Estimated by a model fitted to DFT

At the ML-estimated r²SCAN+rVV10 level, Zr3GeO8(001) (I-42m)/CdAs2O6(10-10) (P-31m) shows a work of separation of 2.4 J/m².
According to ML-estimated r²SCAN+rVV10, AgTaF6(001) (P4_2/mcm)/Ca2ZnN2(001) (I4/mmm) has a work of separation of 1.2 J/m².
According to ML-estimated r²SCAN+rVV10, Ti(0001) (P6_3/mmc)/BaS(100) (Fm-3m) (remark: this method failed a lab check: work of separation) has a work of separation of 1.3 J/m².
According to ML-estimated r²SCAN+rVV10, Y4C5(010) (Pbam)/Ag(100) (Fm-3m) has a work of separation of 1.9 J/m².
At the ML-estimated r²SCAN+rVV10 level, AuSn(0001) (P6_3/mmc)/HfMo2(100) (Fd-3m) shows a work of separation of 3.8 J/m².
According to ML-estimated r²SCAN+rVV10, P63/mmc Hf(10-10) on P4/mmm TiAl(101) has a work of separation of 3.7 J/m².
According to ML-estimated r²SCAN+rVV10, BaSe(100) (Fm-3m)/PrBr3(11-20) (P6_3/m) has a work of separation of 0.2 J/m².
According to ML-estimated r²SCAN+rVV10, Fm-3m AgBr(111) on R-3m KErS2(0001) has a work of separation of 1 J/m².